# Estimates from a network trained on simulations for possibly hypothetical materials

We ran ML-r2SCAN meta-GGA on Li2PrPa3SeO9 (space group P31m, No. 157) and found that its energy offset between the first and second valence bands is 0.009 eV. We ran ML-r²SCAN+rVV10 on C4H10GaN8Se6 (space group P-1) and found that its energy offset between the first and second valence bands is 0.055 eV. When SrPtH3 (space group C2/c, No. 15) is calculated with ML-r2SCAN meta-GGA, the energy offset between the first and second valence bands is 0.045 eV. We ran ML-r²SCAN+rVV10 on AsF5 (space group Pnma) and found that its energy offset between the first and second valence bands is 0.000 eV. We ran ML-r²SCAN+rVV10 on Rb2LaYS4 (space group P2/m) and found that its energy offset between the first and second valence bands is 0.000 eV. When KRaPO4 (space group Pnma, No. 62) is calculated with ML-r2SCAN meta-GGA, the energy offset between the first and second valence bands is 0.000 eV. When BiTeF (space group P3m1, No. 156) is calculated with ML-r²SCAN+rVV10, the energy offset between the first and second valence bands is 0.798 eV. When Rb5Te2Cl (space group Immm) is calculated with ML-r²SCAN+rVV10, the energy offset between the first and second valence bands is 0.009 eV.